{"formula": "F-43m ScPdSb(110) on Ia-3 Dy2O3(110)", "xc": "ML-r2SCAN+rVV10 with HSE06 band edges", "remark": "4f levels left out", "valence offset (film less substrate) [eV]": 3.9}